Machine-learning estimates, not calculations

Calculations on ZnTe(110)/InNbO₄(110) with surrogate r²SCAN+rVV10 yield a work of separation of 0.55 J/m².
Calculations on R-3m Y2C(10-14) on I4/mcm Hf2Si(101) with surrogate r²SCAN+rVV10 yield a work of separation of 2.26 J/m².
Calculations on Pm-3m HoTl(100) on I41/amd YSi2(001) with surrogate r²SCAN+rVV10 yield a work of separation of 2.58 J/m².
Calculations on Cmcm ScGe2(010) on Fm-3m La(110) with surrogate r²SCAN+rVV10 yield a work of separation of 2.82 J/m².